Machine-learning estimates, not calculations

2H-WSe2 in P63/mmc, Sn in place of one W atom beside Si substituting for Se by ML-predicted HSE06 -> fixed-charge binding energy (q = -2) 0.21 eV
ZnSe in F-43m, interstitially diffusing Co [0], zinc-blende by ML-r2SCAN -> kinetic barrier to long-range diffusion 0.29 eV
diamond cubic Si, nearest-neighbor pair of Zn at a Si site and Al replacing a Si atom by ML-predicted HSE06 -> binding energy for all-neutral constituents 1.17 eV
baddeleyite-type HfO2, complex of interstitial Li and Y substituting for Hf at nearest-neighbour separation by ML-predicted HSE06 -> binding energy of the pair in charge state -2 -0.02 eV
BN in F-43m, Al on B's site next to Hf on B's site by ML-estimated HSE06 -> association energy for Al_B(0) + Hf_B(-1) → Al_B–Hf_B(-1) 0.55 eV
β-Ga2O3, C on Ga's site next to In on Ga's site by ML-predicted HSE06 -> complex binding energy for total charge +1 0.21 eV
wurtzite ZnO, F-on-O substitution as a nearest neighbour of one Si atom in place of a host O atom by ML-predicted HSE06 -> binding energy with pair and constituents neutral 0.24 eV
4H-SiC, Mn on C's site next to N on C's site by surrogate HSE06 -> stabilization energy of the pair in Mn_C(+2) + N_C(+1) → Mn_C–N_C(+3) -0.61 eV